Predictions of a model fitted to DFT for possibly hypothetical materials (not simulated directly).

Crystal; Symmetry; Functional; Cohesive energy [eV/atom]
CsNb₁₆Si₄O₁₆; No. 87; ML-r2SCAN+rVV10; 6.84